{"formula": "K2CaCeInAsSe7", "sg": "P2/m", "xc": "ML-r2SCAN + spin-orbit coupling", "conduction spin splitting [meV]": 0.0}